Task: estimate the ML-DFT-r2SCAN result for a largely disordered TcZr gate on amorphous ZrO2 (remark: a learned potential made the glass).
Answer: unrelaxed work of separation 4.26 J/m²

Q: What does ML-HSEsol give for ordered BaSe0.5Te0.5 (space group P4/nmm)?
A: The electronic permittivity is 5.00.

Q: What does ML-DFT-HSE06 give for a vacant O site in Mg3SiO5 (space group I-4m2) (remark: further charges may be stable)?
A: The transition level above valence band (+1/0) is 3.90 eV.

Q: What does ML-DFT-r2SCAN give for amorphous As46Se8Te46 (remark: a learned potential made the glass)?
A: The static dielectric constant is 22.8.

Q: What does ML-DFT-r2SCAN give for O dissolved in Pt at 750 K?
A: The free energy of segregation to grain boundaries is -0.48 eV.

Task: estimate the ML-DFT-r2SCAN result for the MnSnI4(201) surface (space group C2/m).
Answer: surface energy 0.07 J/m²

Q: What does ML-r2SCAN+rVV10 give for amorphous germanium-phosphorus-tellurium-sulfur (6 at.% Ge, 22 at.% P, 31 at.% Te and 41 at.% S) (remark: a learned potential made the glass)?
A: The Young's modulus is 16.9 GPa.

Task: estimate the ML-r2SCAN+rVV10 result for orthorhombic KAuO2 (010) deposited on rhombohedral LaAlO3 (01-12) (remark: this method failed a lab check).
Answer: work of separation 1.05 J/m²

Q: What does ML-r2SCAN+rVV10 give for C3H5KO2 (space group P21/c)?
A: The mean electron effective mass is 2.73 electron masses.

Task: estimate the ML-r2SCAN+rVV10 with HSE06 band edges result for an Au self-interstitial in YAuGeS3 (space group Cmcm) (remark: further charges may be stable).
Answer: transition level above valence band (+1/0) 1.23 eV

Q: What does ML-DFT-r2SCAN give for a-Ti-Y-O (cation ratio Ti:Y = 75:25) (remark: a learned potential made the glass)?
A: The static dielectric constant is 27.9.

Task: estimate the ML-r2SCAN+rVV10 result for a Ti (0001) contact to single-layer HfS2.
Answer: unrelaxed work of separation 3.16 J/m²

Task: estimate the ML-r2SCAN+rVV10 with HSE06 band edges result for the B2 ErMg (111)/tetragonal MnF2 (100) interface (remark: this method failed a lab check; 4f levels left out).
Answer: electron barrier 1.53 eV

Task: estimate the ML-RPBE result for the Ti3Si7(001) surface (space group C2/m).
Answer: adsorption energy of CH3 by RPBE 0.51 eV

Task: estimate the ML-r2SCAN+rVV10 result for δ-NbN (100) deposited on cubic Sc3InN (100) (remark: this method failed a lab check).
Answer: work of separation 2.71 J/m²

Task: estimate the ML model of the study of a defect (r2SCAN, against HSE06's band edges) result for interstitial As in Ca4GeN4 (space group P21/c) (remark: further charges may be stable).
Answer: defect's formation energy in mid-gap, under the growth that favours it 3.76 eV

Q: What does ML-DFT-HSE06 give for substitutional Ni on the Zn site in zinc oxide (ZnO) (space group P63mc) (remark: further charges may be stable)?
A: The transition level above valence band (+1/0) is 0.73 eV.

Q: What does ML-r2SCAN+rVV10 with HSE06 band edges give for the D022 NbGa3 (101)/rhombohedral Cs2O (0001) interface (remark: this method failed a lab check)?
A: The electron barrier is 1.72 eV.

Q: What does ML-DFT-HSE06 give for substitutional K on the Ba site in BaAgSeF (space group P4/nmm) (remark: further charges may be stable)?
A: The transition level above valence band (0/-1) is 0.03 eV.

Q: What does ML-DFT-r2SCAN give for Ba5(BO3)3F (space group Cm)?
A: The electronic permittivity is 3.02.

Task: estimate the ML-DFT-r2SCAN result for vasilite (Pd16S7).
Answer: plasma frequency 1.79 eV

Q: What does ML-r2SCAN+rVV10 give for monolayer GaSe on Cd(10-10)?
A: The unrelaxed work of separation is 0.30 J/m².

Task: estimate the ML-DFT-r2SCAN result for BaNb2O3(AsO4)2 (space group R-3m).
Answer: bulk modulus 77 GPa

Task: estimate the ML-r2SCAN+rVV10 with HSE06 band edges result for a monoclinic Cu2SnS3 (010)/cubic InP (110) heterostructure.
Answer: valence offset (film less substrate) 0.47 eV